ScMnVO5 (Pbam, orthorhombic) by ML-r2SCAN+U and HSE06 → electronic part of the relative permittivity (εel) 4.93
Ti5O4N3 (10-10) surface (P-6, hexagonal) by ML-r²SCAN → specific surface energy 1.26 J/m^2
La6CoIr2Pd (R3) by ML-r²SCAN → formation energy per atom -0.50 eV/atom
film of Cu(111) on wolframite-type ZnWO4(010) by ML-r2SCAN+rVV10 with HSE06 band edges → n-type barrier height 0.67 eV